# A fitted model's guesses (not calculations)

With ML-r2SCAN, we obtain for Na8HfO6 (C2/m) an electron-polaron binding energy E$_{b}$ of 139 meV.